{"formula": "Ac2O3(01-11) (P-3m1) with a BaF2(111) (Fm-3m) overlayer", "xc": "ML-r2SCAN+rVV10 with HSE06 band edges", "valence band offset ΔEv (positive if lower in Ac2O3) [eV]": -3.6}
{"formula": "La2Pd5Ga3", "sg": "Ibam", "xc": "ML-r²SCAN", "bulk modulus B0 [GPa]": 108}
{"formula": "Na3Eu3V3In2O13", "sg": "Pc", "xc": "ML-r2SCAN, quasi-harmonic to first order", "mean linear thermal expansion coefficient at room temperature from r2SCAN [×10⁻⁶ K⁻¹]": 12}
{"formula": "LuHCl", "sg": "R-3m", "xc": "ML-r2SCAN+rVV10", "ωp [eV]": 1.4}
{"formula": "Zr4BP(110) surface", "sg": "Imma", "xc": "ML-GGA-PBEsol", "electron work function [eV]": 3.8}
{"formula": "Sr2YFe3O8(110) surface", "sg": "P4/mmm", "xc": "ML-r²SCAN", "ionization potential (IP) [eV]": 4.8}
{"formula": "Y4BaNi", "sg": "F-43m", "xc": "ML-r²SCAN", "shear elastic modulus [GPa]": 16}
{"formula": "Au", "sg": "Fm-3m", "case": "dilute Zr solute", "xc": "ML-r²SCAN", "solution energy relative to the elemental solute [eV]": -1.8}